Crystal	Symmetry	System	Method	Remark	Result
GaAs0.8125P0.1875/Si0.25Ge0.65625Sn0.09375 on In0.125Ga0.875As(001)	-	-	ML-HSE06+SOC	this method failed a lab check	VBO (GaAs₀.₈₁₂₅P₀.₁₈₇₅ − Si₀.₂₅Ge₀.₆₅₆₂₅Sn₀.₀₉₃₇₅) -0.5 eV
TaMoNi₁₄	P4/mmm, no. 123	(110)-oriented surface	ML-r2SCAN	-	surface energy σ 2.5 J m-2
Pt₅Ga₃ on 6H-SiC (000-1)	-	-	ML-r²SCAN with HSE06 band edges	this method failed a lab check	barrier height Φ_Bn 0.9 eV
Na7In4AgH16	P3m1	-	ML-r2SCAN	-	shear elastic modulus 12 GPa
Rb₂Ge(IO₃)₆	R-3, no. 148	-	ML-r2SCAN	-	E_form -0.7 eV/atom
Ca₄Mn₄Fe₃Mo₃O₂₀	C2/c, no. 15	-	ML-r²SCAN+U+rVV10	without LO-TO splitting	top zone-centre optical mode 776 cm-1
orthorhombic CsS (101) grown on orthorhombic AgCuS (010)	-	-	ML-r²SCAN+rVV10 with HSE06 band edges	-	VBO (CsS − AgCuS) 0.3 eV
Tl₂AcPuO₆	Fm-3m, no. 225	-	ML-HSE06	-	estimated E_gap 2.4 eV
ScNbO4	P2/c	Zr on Sc's site	ML-HSE06	further charges may be stable	(0/1+) charge transition level above the VBM 4.5 eV
Ca₁₂CoHf₁₀NbO₃₆	R3m, no. 160	-	ML-HSE06	-	estimated E_gap 4.3 eV
NdPdSi	P-62m, no. 189	-	ML-r2SCAN	4f levels left out	estimated E_gap 0.0 eV
K₂AuBi	Cmcm, no. 63	potassium vacancy migration, ion charge: 1, path: the easiest	ML-HSE06 on a learned potential's paths	-	migration energy ΔE_m 0.2 eV
PbB4	C2	-	ML-r2SCAN	-	average linear thermal expansivity at T = 300 K 5 ×10⁻⁶ K⁻¹
amorphous In78Si17Te5 oxide	-	-	ML-r²SCAN+rVV10	a learned potential made the glass	Young modulus 96 GPa
boron trifluoride	Pnma, no. 62	Bᵢ center	ML-HSE06	further charges may be stable	(1-/0) charge transition level above the VBM 7.8 eV
NaCaBr₅	P31m, no. 157	-	ML-r2SCAN	-	E_form -1.4 eV/atom